# A fitted model's guesses for known or invented materials

[ML-r2SCAN+U+rVV10] CoI2 in R-3m (remark: without LO-TO splitting): maximum zone-center phonon frequency (no LO-TO splitting) = 183 cm⁻¹
[ML-r2SCAN+rVV10 with HSE06 band edges] CoSi(110) on a PbSe(110) substrate (remark: this method failed a lab check): ΦBn = -0.25 eV
[ML-DFT-r2SCAN] a-Si29.5Sr6.2La3.1O43.4N17.7 (remark: a learned potential made the glass): formation energy per atom = -2.46 eV atom⁻¹
[ML-DFT-r2SCAN] Al4Ge5Si2 in P2/m: bulk modulus B0 = 74 GPa